# Surrogate-model predictions for possibly hypothetical materials (not first-principles results)

Task: estimate the ML-r²SCAN result for amorphous Sb51Ta49 oxide (remark: a learned potential made the glass).
Answer: predicted gap with tail states 3.12 eV

Task: estimate the ML-r²SCAN result for amorphous 62.7SiO2·26.7La2O3·6.7Al2O3·4TiO2 (remark: a learned potential made the glass).
Answer: predicted gap with tail states 4.07 eV